A fitted model's guesses for materials that may not exist:

ML-r2SCAN+rVV10 run on Y2SnSe4 (R-3, rhombohedral) (remark: without LO-TO splitting) finished: maximum zone-center phonon frequency (no LO-TO splitting) = 205 cm^-1
ML-r2SCAN meta-GGA run on La3Sm3Sc18Ni2Ru2 (F-43m, cubic) (remark: without LO-TO splitting) finished: maximum zone-center phonon frequency (no LO-TO splitting) = 248 cm^-1
ML-r2SCAN meta-GGA run on Li6NI3 (Fm-3m, cubic) (remark: without LO-TO splitting) finished: maximum zone-center phonon frequency (no LO-TO splitting) = 594 cm^-1
ML-r2SCAN meta-GGA run on KSrLiTa3Cl11 (P-1, triclinic) (remark: without LO-TO splitting) finished: maximum zone-center phonon frequency (no LO-TO splitting) = 371 cm^-1
ML-r2SCAN meta-GGA run on CdGe4Te4Se (P3m1, trigonal) (remark: without LO-TO splitting) finished: maximum zone-center phonon frequency (no LO-TO splitting) = 192 cm^-1
ML-r2SCAN+rVV10 run on ZnGa2TeSe3 (P1) (remark: without LO-TO splitting) finished: maximum zone-center phonon frequency (no LO-TO splitting) = 249 cm^-1
ML-r2SCAN+rVV10 run on LaGeAs2N (P-1, triclinic) (remark: without LO-TO splitting) finished: maximum zone-center phonon frequency (no LO-TO splitting) = 778 cm^-1
ML-r2SCAN meta-GGA run on CoGe7B7Se (Fmm2, orthorhombic) (remark: without LO-TO splitting) finished: maximum zone-center phonon frequency (no LO-TO splitting) = 777 cm^-1
ML-r2SCAN meta-GGA run on Rb2TaNbO6 (Cc, monoclinic) (remark: without LO-TO splitting) finished: maximum zone-center phonon frequency (no LO-TO splitting) = 896 cm^-1
ML-r2SCAN+rVV10 run on Te5AsPdRhAu (P63/mmc, hexagonal) (remark: without LO-TO splitting) finished: maximum zone-center phonon frequency (no LO-TO splitting) = 225 cm^-1
ML-r2SCAN meta-GGA run on TaTl3S2O2 (I212121, orthorhombic) (remark: without LO-TO splitting) finished: maximum zone-center phonon frequency (no LO-TO splitting) = 736 cm^-1
ML-r2SCAN+rVV10 run on MnMoSe4 (P-3m1, trigonal) (remark: without LO-TO splitting) finished: maximum zone-center phonon frequency (no LO-TO splitting) = 330 cm^-1
ML-r2SCAN meta-GGA run on Y2ScZrO5N (I-42d, tetragonal) (remark: without LO-TO splitting) finished: maximum zone-center phonon frequency (no LO-TO splitting) = 739 cm^-1
ML-r2SCAN meta-GGA run on ZnPTeO5F (P21, monoclinic) (remark: without LO-TO splitting) finished: maximum zone-center phonon frequency (no LO-TO splitting) = 1115 cm^-1
ML-r2SCAN meta-GGA run on BaSi7P10 (P1, triclinic) (remark: without LO-TO splitting) finished: maximum zone-center phonon frequency (no LO-TO splitting) = 535 cm^-1
ML-r2SCAN meta-GGA run on Y2Nb8Rh2C7 (Pmm2, orthorhombic) (remark: without LO-TO splitting) finished: maximum zone-center phonon frequency (no LO-TO splitting) = 713 cm^-1
ML-r2SCAN meta-GGA run on SrTe2O7 (P2/c, monoclinic) (remark: without LO-TO splitting) finished: maximum zone-center phonon frequency (no LO-TO splitting) = 821 cm^-1
ML-r2SCAN+rVV10 run on Ba5Ag5Bi3Sb2S15 (P-1, triclinic) (remark: without LO-TO splitting) finished: maximum zone-center phonon frequency (no LO-TO splitting) = 320 cm^-1
ML-r2SCAN meta-GGA run on Ca2TiO4 (Pbam, orthorhombic) (remark: without LO-TO splitting) finished: maximum zone-center phonon frequency (no LO-TO splitting) = 665 cm^-1
ML-PBEsol+U run on yttrium ruthenate (Y2Ru2O7) (Fd-3m, cubic) (remark: without LO-TO splitting) finished: maximum zone-center phonon frequency (no LO-TO splitting) = 698 cm^-1
ML-r2SCAN+rVV10 run on titanium(II) bromide (TiBr2) (Cc, monoclinic) (remark: without LO-TO splitting) finished: maximum zone-center phonon frequency (no LO-TO splitting) = 263 cm^-1
ML-r2SCAN+rVV10 run on perovskite barium hafnium sulfide (remark: without LO-TO splitting) finished: maximum zone-center phonon frequency (no LO-TO splitting) = 428 cm^-1
ML-r2SCAN meta-GGA run on Y3ZnPd6Au3 (C2/m, monoclinic) (remark: without LO-TO splitting) finished: maximum zone-center phonon frequency (no LO-TO splitting) = 206 cm^-1
ML-r2SCAN meta-GGA run on BaNd2PdO5 (P4/mbm, tetragonal) (remark: without LO-TO splitting) finished: maximum zone-center phonon frequency (no LO-TO splitting) = 693 cm^-1
ML-r2SCAN+rVV10 run on MgBeSe2 (P-4m2, tetragonal) (remark: without LO-TO splitting) finished: maximum zone-center phonon frequency (no LO-TO splitting) = 479 cm^-1
ML-r2SCAN+U run on SrNdMnSbO6 (Pc, monoclinic) (remark: without LO-TO splitting) finished: maximum zone-center phonon frequency (no LO-TO splitting) = 675 cm^-1
ML-r2SCAN meta-GGA run on Ti3Co2Bi3O14 (P-1, triclinic) (remark: without LO-TO splitting) finished: maximum zone-center phonon frequency (no LO-TO splitting) = 744 cm^-1
ML-B3LYP run on PbTi2O6 (P-31m, trigonal) (remark: without LO-TO splitting) finished: maximum zone-center phonon frequency (no LO-TO splitting) = 710 cm^-1
ML-r2SCANh run on ZrSnTe2O8 (Pccn, orthorhombic) (remark: without LO-TO splitting) finished: maximum zone-center phonon frequency (no LO-TO splitting) = 849 cm^-1
ML-r2SCAN meta-GGA run on AcSnF7 (P21/c) (remark: without LO-TO splitting) finished: maximum zone-center phonon frequency (no LO-TO splitting) = 616 cm^-1
ML-r2SCAN+rVV10 run on Ba3Zn3Cu8Te7S6 (I4/mmm, tetragonal) (remark: without LO-TO splitting) finished: maximum zone-center phonon frequency (no LO-TO splitting) = 340 cm^-1
ML-r2SCAN meta-GGA run on Sr2NdRuO6 (C2/m, monoclinic) (remark: without LO-TO splitting) finished: maximum zone-center phonon frequency (no LO-TO splitting) = 742 cm^-1